Within ML-r²SCAN, AuGa2Li3C2O12 (space group #1) is found to have a first-moment Debye temperature of 937 K. ZrLaO2As (space group #62) was studied in ML-r²SCAN, where its first-moment Debye temperature equals 476 K. Ca4Te3S (space group R-3m) was studied in ML-r²SCAN+rVV10, where its first-moment Debye temperature equals 271 K. Tl3NbS4 (space group I-43m) was studied in ML-r²SCAN+rVV10, where its first-moment Debye temperature equals 278 K. W2La (space group #194) was studied in ML-r²SCAN, where its first-moment Debye temperature equals 218 K. GaZnGeSb3 (space group #8) was studied in ML-r²SCAN+rVV10, where its first-moment Debye temperature equals 275 K. Pt2Sc2O7 (space group #227) was studied in ML-r²SCAN+U, where its first-moment Debye temperature equals 764 K. FeFr2F5 (space group #12) was studied in ML-r²SCAN+U, where its first-moment Debye temperature equals 387 K. Zr3Nb4Ge2 (space group P-62m) was studied in ML-r²SCAN, where its first-moment Debye temperature equals 320 K. CoFeTlO6 (space group #102) was studied in ML-r²SCAN, where its first-moment Debye temperature equals 676 K. Within ML-r²SCAN, Mg2HfO4 (space group C2/m) is found to have a first-moment Debye temperature of 730 K. Within ML-r²SCAN, AlCuMn2 (space group #123) is found to have a first-moment Debye temperature of 383 K.